Surrogate-model predictions

crystal & theory & work of separation (WoS) [J m⁻²] \\
\hline
Fm-3m YB12(100) on Pm-3m YAg(100) & ML-predicted r²SCAN+rVV10 & 3.97 \\